Properties predicted by machine learning for possibly hypothetical materials (not first-principles results).

Q: What does ML-r²SCAN with HSE06 band edges give for NbIr on top of GaN(0001) (remark: this method failed a lab check)?
A: The electron Schottky barrier is 1.04 eV.